Estimates, from a fitted model

Each compound, then its ML-estimated fundamental gap [eV]
Sb1.89Cu0.11S3 is 1.5
La0.2Gd0.8Cu2O4 (C2/c) is 1.1
Ba2NaGaSe4 is 2.7
BaAu(ClO3)5 is 3.1
Na3Ga3Ge7S20 is 3.2
Rb2AgICl2 is 3.5
CsYS2 (R-3m) is 3.9
LiMgH3 is 4.9